Output of a DFT surrogate for materials that may not exist (not first-principles results).

tetragonal ZnTa2 (No. 140), Zn–Ta exchange defect, charge: 0 by ML-r2SCAN -> antisite pair formation energy (nearby sites) 2.33 eV
cubic Cr4AlAgO8 (No. 216), Al–Ag exchange defect, charge: 0 by ML-r2SCAN+rVV10 -> antisite pair formation energy (nearby sites) 2.72 eV
Na2YPaTe4 (P2/m), Y and Na on each other's sites, charge: 0 by ML-r2SCAN+rVV10 -> antisite pair formation energy (nearby sites) 0.10 eV
tetragonal GaNi6Cr (No. 123), Ga–Ni exchange defect, charge: 0 by ML-r2SCAN -> antisite pair formation energy (nearby sites) 0.47 eV
monoclinic HfNaS2 (No. 6), Hf–Na exchange defect, charge: 0 by ML-r2SCAN -> antisite pair formation energy (nearby sites) 1.47 eV
TiSc2AlC2 (P63/mmc), Sc and Ti on each other's sites, charge: 0 by ML-r2SCAN -> antisite pair formation energy (nearby sites) 0.59 eV
trigonal GaAgSn7Te5Pt (No. 164), Ga–Sn exchange defect, charge: 0 by ML-r2SCAN -> antisite pair formation energy (nearby sites) 0.16 eV
rhombohedral Ir5Ta2Zr3 (No. 166), Ta–Zr exchange defect, charge: 0 by ML-r2SCAN -> antisite pair formation energy (nearby sites) 0.15 eV
tetragonal Sn2InAu3 (No. 139), In–Au exchange defect, charge: 0 by ML-r2SCAN -> antisite pair formation energy (nearby sites) 0.59 eV
orthorhombic Rh2MgBa2 (No. 71), Mg–Rh exchange defect, charge: 0 by ML-r2SCAN -> antisite pair formation energy (nearby sites) 1.22 eV
triclinic Mn2CoSr4O9 (No. 1), Mn–Co exchange defect, charge: 0 by ML-r2SCAN -> antisite pair formation energy (nearby sites) 0.91 eV
tetragonal Ba2MgC4 (No. 88), Mg–Ba exchange defect, charge: 0 by ML-r2SCAN+U -> antisite pair formation energy (nearby sites) 3.19 eV
Rh2ZrIn (Fm-3m), Zr and In on each other's sites, charge: 0 by ML-r2SCAN -> antisite pair formation energy (nearby sites) 0.74 eV
orthorhombic NbYSrBaO6 (No. 16), Ba–Sr exchange defect, charge: 0 by ML-r2SCAN -> antisite pair formation energy (nearby sites) 0.27 eV
TiCr2O4 (Fd-3m), Ti and Cr on each other's sites, charge: 0 by ML-r2SCAN+rVV10 -> antisite pair formation energy (nearby sites) 0.27 eV
NaGdO2 (P41212), Gd and Na on each other's sites, charge: 0 by ML-r2SCAN+U -> antisite pair formation energy (nearby sites) 1.23 eV
orthorhombic iron monoboride (FeB) (No. 63), B–Fe exchange defect, charge: 0 by ML-r2SCAN -> antisite pair formation energy (nearby sites) 4.71 eV
monoclinic Sc2SeS2 (No. 14), Se–S exchange defect, charge: 0 by ML-r2SCAN -> antisite pair formation energy (nearby sites) 0.06 eV
orthorhombic Rh3Si4 (No. 62), Rh–Si exchange defect, charge: 0 by ML-r2SCAN -> antisite pair formation energy (nearby sites) 2.30 eV
trigonal CdCaO2 (No. 156), Ca–Cd exchange defect, charge: 0 by ML-r2SCAN -> antisite pair formation energy (nearby sites) -0.08 eV
Zn4Al5 (Cmmm), Al and Zn on each other's sites, charge: 0 by ML-r2SCAN -> antisite pair formation energy (nearby sites) -0.04 eV
monoclinic AlHgCsTe3 (No. 14), Te–Al exchange defect, charge: 0 by ML-r2SCAN+rVV10 -> antisite pair formation energy (nearby sites) 2.58 eV
trigonal BiLi3S3 (No. 162), Li–Bi exchange defect, charge: 0 by ML-r2SCAN+rVV10 -> antisite pair formation energy (nearby sites) 0.85 eV
tetragonal AuPt2C12 (No. 129), C–Pt exchange defect, charge: 0 by ML-r2SCAN -> antisite pair formation energy (nearby sites) 3.17 eV